Surrogate-model predictions

Crystal	Symmetry	Case	Theory	Result
BN	F-43m	C on B's site next to Si on N's site	ML-HSE06 hybrid DFT	pair binding energy (C$_\text{B}^{+1}$ + Si$_\text{N}^{0}$ ⇌ (C$_\text{B}$-Si$_\text{N}$)$^{+1}$, positive = bound) 1.34 eV
monoclinic HfO2	P21/c	Nb on Hf's site next to Nb on Hf's site	ML-predicted HSE06 hybrid DFT	pair binding energy (neutral pair from neutral constituents, positive = bound) 0.13 eV
3C-SiC	F-43m	Al on Si's site next to Bi on C's site	estimated HSE06 hybrid DFT	pair binding energy (neutral pair from neutral constituents, positive = bound) 2.69 eV
hexagonal lanthanum oxide	-	arsenic-silicon pair (AsLa–SiLa)	ML-estimated HSE06 hybrid DFT	pair binding energy (As$_\text{La}^{-4}$ + Si$_\text{La}^{+1}$ ⇌ (As$_\text{La}$-Si$_\text{La}$)$^{-3}$, positive = bound) 1.04 eV
β-Si3N4	P63/m	Sr on Si's site next to interstitial Fe	ML-estimated HSE06 hybrid DFT	pair binding energy (Sr$_\text{Si}^{+1}$ + Fe$_\text{i}^{+1}$ ⇌ (Sr$_\text{Si}$-Fe$_\text{i}$)$^{+2}$, positive = bound) 1.88 eV
C-type yttrium oxide	-	chlorine-vacancy pair (ClO–VY)	surrogate HSE06 hybrid DFT	pair binding energy (neutral pair from neutral constituents, positive = bound) 6.04 eV
monoclinic gallium oxide	-	nitrogen-yttrium pair (NO–YGa)	ML-predicted HSE06 hybrid DFT	pair binding energy (neutral pair from neutral constituents, positive = bound) -0.44 eV
IGZO	P2/m	sulfur-oxygen pair (S$_\text{O}$–O$_\text{i}$), alloy with ordered site occupancy	ML-HSE06 hybrid DFT	pair binding energy (p-type limit, E$_{F}$ = E$_{v}$, positive = bound) 0.78 eV